Machine-learning estimates, not calculations

According to ML-predicted r2SCAN+rVV10, a Cr(110)/spinel-structured ZnGa2O4(001) stack (remark: this method failed a lab check: a work of adhesion's change between two substrates) has an interfacial work of separation of 1.9 J/m^2.
According to ML-predicted r2SCAN+rVV10, an Ag(111)/W5Si3-structured W5Si3(101) stack (remark: this method has passed no lab check, and failed one on pairs that react) has an interfacial work of separation of 2.54 J/m^2.
According to ML-predicted r2SCAN+rVV10, rhombohedral KNdS2(10-14) on antifluorite Na2Te(110) has an interfacial work of separation of 0.4 J/m^2.
At the ML-predicted r2SCAN+rVV10 level, I-43d Y2C3(110) on Pa-3 MgTe2(110) (remark: this method failed a lab check: work of separation) shows an interfacial work of separation of 2.13 J/m^2.
At the ML-predicted r2SCAN+rVV10 level, body-centered cubic Nb(110) on cubic ScPd3(111) shows an interfacial work of separation of 3.81 J/m^2.
At the ML-predicted r2SCAN+rVV10 level, Pm-3m ThTe(110) on Cmcm ScGe2(021) shows an interfacial work of separation of 2.04 J/m^2.
At the ML-predicted r2SCAN+rVV10 level, hexagonal Zr(0001) on monoclinic Pd5B2(100) shows an interfacial work of separation of 4.12 J/m^2.
At the ML-predicted r2SCAN+rVV10 level, orthorhombic Zr2Se(010) on tetragonal ZnGeAs2(101) (remark: this method failed a lab check: work of separation) shows an interfacial work of separation of 1.88 J/m^2.
At the ML-predicted r2SCAN+rVV10 level, F-43m GaAs(111)A on R-3m Sr2NI(0001) shows an interfacial work of separation of 0.53 J/m^2.
At the ML-predicted r2SCAN+rVV10 level, Pnma HfSi(210) on Pm-3n Cr3Si(100) shows an interfacial work of separation of 3.47 J/m^2.
At the ML-predicted r2SCAN+rVV10 level, tetragonal NbAs(101) on cubic InSb(110) (remark: this method failed a lab check: work of separation) shows an interfacial work of separation of 1.43 J/m^2.
According to ML-predicted r2SCAN+rVV10, hexagonal Be(10-11) on tetragonal CuGaSe2(110) (remark: this method failed a lab check: work of separation) has an interfacial work of separation of 1.13 J/m^2.
According to ML-predicted r2SCAN+rVV10, cubic BaSnO3(100) on cubic RbCl(100) has an interfacial work of separation of 0.44 J/m^2.
According to ML-predicted r2SCAN+rVV10, NaCl-type TbAs(100) on cubic ZnSe(100) (remark: this method failed a lab check: work of separation) has an interfacial work of separation of 0.97 J/m^2.
At the ML-predicted r2SCAN+rVV10 level, hexagonal Mg(0001) on tetragonal Cu2CdSiTe4(103) (remark: this method failed a lab check: work of separation) shows an interfacial work of separation of 0.87 J/m^2.
At the ML-predicted r2SCAN+rVV10 level, orthorhombic YGe(001) on NaCl-type InTe(100) shows an interfacial work of separation of 1.06 J/m^2.
At the ML-predicted r2SCAN+rVV10 level, a Li(110)/orthorhombic perovskite-structured CaZrO3(001) stack (remark: this method failed a lab check: a work of adhesion's change between two substrates) shows an interfacial work of separation of 1.12 J/m^2.
According to ML-predicted r2SCAN+rVV10, an Al3Sc(111)/β-NaFeO2-structured LiGaO2(010) stack (remark: this method failed a lab check: a work of adhesion's change between two substrates) has an interfacial work of separation of 1.78 J/m^2.
At the ML-predicted r2SCAN+rVV10 level, cubic CoSi(100) on hexagonal LiPd(10-10) shows an interfacial work of separation of 3.09 J/m^2.
According to ML-predicted r2SCAN+rVV10, cubic TaN(100) on cubic KBr(100) (remark: this method failed a lab check: work of separation) has an interfacial work of separation of 0.36 J/m^2.
According to ML-predicted r2SCAN+rVV10, hexagonal Zr5Si3(10-10) on tetragonal CoPt(001) has an interfacial work of separation of 5.04 J/m^2.
According to ML-predicted r2SCAN+rVV10, cubic Mo3Ge(111) on cubic K2PdCl6(111) (remark: this method failed a lab check: work of separation) has an interfacial work of separation of 2.3 J/m^2.
At the ML-predicted r2SCAN+rVV10 level, cubic Laves phase MgCu2(111) on AlB2-type ThNi2(10-11) shows an interfacial work of separation of 2.87 J/m^2.
At the ML-predicted r2SCAN+rVV10 level, a Zn(0001)/rock salt-structured NaCl(001) stack (remark: this method failed a lab check: a work of adhesion's change between two substrates) shows an interfacial work of separation of 0.28 J/m^2.